Rough figures, taken from calculations and perturbed at random

approximate HSE06 run on polar orthorhombic HfO2, Sr_Hf-Ti_Hf complex (remark: the host may rearrange around Sr_Hf–Ti_Hf(0)) finished: energy of the 0/-2 transition above the valence band top = 1.48 eV
approximate r2SCAN run on HfSiO4 [I41/amd], migration of interstitial Co, zircon-type, charge +1, unpaired electrons: 2 (remark: By the program's test, r2SCAN's top is a crossing of two electronic states, and not a smooth saddle) finished: rate-limiting migration barrier (along [0 0 1]) = 0.56 eV
approximate HSE06 run on zinc-blende GaSb, Zn on Ga's site next to a vacancy of Ga (remark: the host may rearrange around Zn_Ga–v_Ga(0)) finished: defect-pair binding energy for Zn_Ga(-1) + v_Ga(-1) + 2 h⁺ → Zn_Ga–v_Ga(0) = 0.01 eV
approximate HSE06 run on wurtzite AlN, Ca on Al's site next to Sc on Al's site finished: transition level for 0/-1 relative to the VBM = 0.93 eV
approximate HSE06 run on monoclinic ZrO2, single Ga atom replacing Zr immediately neighbouring the Cl_O substitutional defect (remark: the host may rearrange around Cl_O–Ga_Zr(+4); the host may rearrange around Cl_O(+3); the host may rearrange around Ga_Zr(+1)) finished: energy gain upon Cl_O(+3) + Ga_Zr(+1) → Cl_O–Ga_Zr(+4) = 1.96 eV
approximate HSE06 run on α-quartz SiO2, C_Si-Sn_Si complex finished: binding energy when E_F lies at mid-gap = 0.6 eV
approximate HSE06 run on wurtzite GaN, first-neighbour pair formed by an extra Li atom between lattice sites and substitutional Fe on the Ga site finished: association energy for Fe_Ga(-1) + Li_i(+1) → Fe_Ga–Li_i(0) = 0.39 eV
approximate HSE06 run on zinc-blende BAs, B vacancy in the first coordination shell of interstitial H finished: complex binding energy for total charge -1 = 2.72 eV